Machine-learning estimates, not calculations

We ran ML-r2SCAN+rVV10 on a film of In(101) on tugarinovite-structured MoO2(100) (remark: this method has passed no lab check, and failed one on pairs that react) and found that its separation work is 0.8 J/m2.

We ran ML-r2SCAN+rVV10 on AgAuF4(110) covered by Ru5Si3(010) (remark: this method failed a lab check: work of separation) and found that its ideal work of separation (W_sep) is 2.6 J/m2.

When KZnF3(100) covered by Ru5Si3(100) is calculated with ML-r2SCAN+rVV10 (remark: this method failed a lab check: work of separation), the ideal work of separation (W_sep) is 1 J/m2.

When InSb(110) covered by TiSi2(111) [Fddd] is calculated with ML-r2SCAN+rVV10 (remark: this method failed a lab check: work of separation), the ideal work of separation (W_sep) is 0.9 J/m2.